Machine-learning estimates for materials that may not exist (not first-principles results)

We ran ML-DFT-r2SCAN on Mn2Cu3Au4 (C2/m) and found that its estimated bandgap is 0.00 eV.

When Cu3Ge4Li8Zn (P-43m) is calculated with ML-r2SCAN+rVV10, the estimated bandgap is 0.00 eV.

When CoNb2Pt14RhZr (P4/mmm) is calculated with ML-DFT-r2SCAN, the estimated bandgap is 0.00 eV.

When HfZr5N3 (Cmmm) is calculated with ML-DFT-r2SCAN, the estimated bandgap is 0.00 eV.

When Co2Mg3 (I4/mmm) is calculated with ML-r2SCAN+rVV10, the estimated bandgap is 0.00 eV.

When CaSc2Se2S2 (P2/m) is calculated with ML-DFT-r2SCAN, the estimated bandgap is 1.36 eV.

We ran ML-r2SCAN+rVV10 on Hf2CAl (P63/mmc) and found that its estimated bandgap is 0.00 eV.

We ran ML-DFT-r2SCAN on Al5La4Zr (P4/mmm) and found that its estimated bandgap is 0.00 eV.

When CsScPo2 (P63/mmc) is calculated with ML-r2SCAN+rVV10, the estimated bandgap is 0.91 eV.

We ran ML-DFT-PBEsol on C3Se2Ta4 (P-3m1) and found that its estimated bandgap is 0.00 eV.

We ran ML-BEEF-vdW on LiThSb2 (I4/mmm) and found that its estimated bandgap is 0.00 eV.

When CaHfF5·7H2O (P-1) is calculated with ML-r2SCAN+rVV10, the estimated bandgap is 2.54 eV.